Surrogate-model predictions for known or invented materials (not first-principles results):

When NdNpFeH₆ (space group Cmcm) is calculated with ML-r2SCAN, the effective mass of holes is 6.5 m_e.

When Cs₂Ag₂UTe₄ (space group C2/m) (evaluated at temperature T = 300 K) is calculated with ML-r²SCAN+rVV10, the isotopically pure κph is 0.70 W/(m K).

When Ta at infinite dilution in Sb (elemental antimony) (space group R-3m) is calculated with ML-r²SCAN+rVV10, the E_sol relative to the pure solute element is 2.27 eV.

We ran ML-r²SCAN+rVV10 on a (101) slab of MoF₄·3H₂O (space group P-1) and found that its ionisation energy is 5.55 eV.

We ran ML-LDA on Na₂ZrNbSi₂O₈(PO₄) (space group Cc) and found that its bulk modulus B is 110 GPa.

When the junction between β-Al₁.₅Ga₀.₅O₃ and β-Al₁.₂₅Ga₀.₇₅O₃ on a (−201) β-Ga₂O₃ substrate is calculated with an ML model of a dielectric-dependent hybrid + SOC (remark: this method failed a lab check), the valence band offset Ev(first layer) − Ev(second layer) is -0.09 eV.

When substitutional Sb on the Al site (Sb_Al) in AlN (aluminium nitride) (space group P6₃mc) is calculated with ML-HSE06 (remark: further charges may be stable), the (0/−1) defect level above the top of the valence band is 4.92 eV.

We ran ML-r²SCAN with HSE06 band edges on interstitial O in Ge3SiO8 (space group P3221) (remark: further charges may be stable) and found that its (+1/0) defect level above the top of the valence band is 1.69 eV.